These notes report only estimates from a machine-learned model of what the named methods would give, not calculations or measurements. Some random noise has been added.

Density functional theory with ML-predicted HSE puts the E$_{b}$ (> 0 is attractive) for neutral defects for a Nb–Nb defect pair (Nb$_{i}$–Nb$_{Ti}$) in anatase titanium dioxide (I4$_{1}$/amd, #141) at about -0.2 eV.
For a vacancy of As next to interstitial O in zinc-blende GaAs (F-43m), ML-predicted HSE gives the pair binding energy (neutral pair from neutral constituents, > 0 is attractive) as 3.5 eV.
With the ML-predicted HSE functional, the binding energy Eb (neutral defects, positive means attraction) for a vacancy of W next to Bi on W's site in 2H-WSe2 (P63/mmc) works out to 0.9 eV.
In the case of a Cl–Na defect pair (Cl_O–Naᵢ) in MgO, the E_b (isolated defects minus complex) for neutral pair from neutral constituents from ML-predicted HSE is -0.1 eV.
System: Na on Ga's site next to Se on N's site in wurtzite GaN (P63mc); functional: ML-predicted HSE; binding energy (positive if they attract) (between neutral defects): 3.5 eV.
Result for the F-on-Se substitution paired with a vacant Se site at nearest-neighbour distance in MoSe2 monolayer, ML-predicted HSE level, association energy (energy released on pairing, with all species neutral): 1.13 eV.
According to ML-predicted HSE, the binding energy (positive if they attract) (between neutral defects) for the Cl-Au pair (Cl_i–Au_i) in ZB InP equals 1.0 eV.
If ML-predicted HSE is used for a manganese–platinum defect pair (Mn$_\text{i}$–Pt$_\text{i}$) in theta-alumina, the resulting complex binding energy (neutral defects, isolated defects minus complex) is 2.18 eV.
The short answer is that the ML-predicted HSE binding energy of the complex (isolated defects minus complex) for neutral pair from neutral constituents for the As_{O}–Te_{O} center in m-hafnium oxide is about 0.7 eV.
For an adsorbed Pt atom immediately neighbouring Te at a site normally held by Se in WSe2 monolayer, ML-predicted HSE gives the pair binding energy (energy of the isolated neutral defects minus that of the neutral pair) as 0.2 eV.
Applied to barium replacing germanium neighboring nickel replacing germanium in rutile GeO2, ML-predicted HSE gives the binding energy of the complex for neutral pair from neutral constituents (positive means attraction) as about 0.5 eV.
ML-predicted HSE predicts the binding energy Eb (neutral defects, energy released on pairing) for a C–Sb defect pair (C_{As}–Sb_{Ga}) in CuAu-type In₀.₅Ga₀.₅As (atomically ordered alloy) to be 1.06 eV.
Going by ML-predicted HSE, the association energy (neutral pair from neutral constituents, isolated defects minus complex) for the nickel–sulfur complex (Ni_i–S_O) in zircon-type HfSiO4 should be about 0.5 eV.
In ML-predicted HSE, the binding energy for neutral defects (positive means attraction) associated with an As$_\text{C}$-O$_\text{i}$ pair in C (No. 227) is 3.98 eV.
For reference, the ML-predicted HSE binding energy for neutral defects (positive if bound) for the H_{O}-As_{O} complex in indium gallium zinc oxide (P2/m, no. 10, compositionally ordered alloy) is 0.5 eV.
Applied to C on P's site next to Ta on In's site in zinc-blende InP (F-43m), ML-predicted HSE gives the binding energy (positive if they attract) (between neutral defects) as 2.0 eV.
Result for the tungsten interstitial neighboring beryllium at the titanium position in anatase titania, ML-predicted HSE level, binding energy (positive if they attract) (between neutral defects): 5.2 eV.
For the binding energy (neutral defects, energy cost of separating the pair) for the (Fe_i–Sc_Si) defect complex in orthorhombic Si2N2O (Cmc21), the ML-predicted HSE value is 5.1 eV.
